Values estimated by a neural network

Crystal & Theory & Remark & Gravimetric density [g/cm³] \\
\hline
glassy S₆Sb₁₄Te₄₅W₃₅ & ML-r2SCAN+rVV10 & a learned potential made the glass & 8.5 \\
glassy La₀.₅₄Zr₀.₃₁Si₀.₀₈K₀.₀₇O₁.₆₂₅ & ML-r2SCAN+rVV10 & a learned potential made the glass & 5.6 \\
amorphous As55Zn29Fe16 oxide & ML-r2SCAN+rVV10 & a learned potential made the glass & 4.6 \\
glassy In₀.₃₈Si₀.₃₇Sn₀.₂₅O₁.₈₁ & ML-r2SCAN+rVV10 & a learned potential made the glass & 5.1 \\
glassy Si₀.₇₃B₀.₂₇OxNy (N/(N+O) = 0.6) & ML-r2SCAN+rVV10 & a learned potential made the glass & 2.6 \\
amorphous W81Sb19 oxide & ML-r2SCAN+rVV10 & a learned potential made the glass & 5.5 \\
glassy Ti₀.₅₈Si₀.₂₆Y₀.₁₆O₁.₉₂ & ML-r2SCAN+rVV10 & a learned potential made the glass & 3.7 \\
amorphous Ge46Ta29Ti25 oxide & ML-r2SCAN+rVV10 & a learned potential made the glass & 5.0 \\
glassy Al₀.₄₄Sn₀.₃₇La₀.₁₉O₁.₆₈₅ & ML-r2SCAN+rVV10 & a learned potential made the glass & 5.3 \\
amorphous 60.9Nb₂O₅·10.9In₂O₃·10Al₂O₃·18.2WO₃ & ML-r2SCAN+rVV10 & a learned potential made the glass & 4.5 \\
glassy Ta₀.₄₇Ti₀.₂₇Al₀.₂₆O₂.₁₀₅ & ML-r2SCAN+rVV10 & a learned potential made the glass & 5.9 \\
glassy Si₀.₄₄Hf₀.₃₇Ti₀.₁₁Al₀.₀₈O₁.₉₆ & ML-r2SCAN+rVV10 & a learned potential made the glass & 5.0 \\